| crystal | theory | interface energy [J/m²] |
|---|---|---|
| YRh on AlN(0001) | ML-r2SCAN | 1.6 |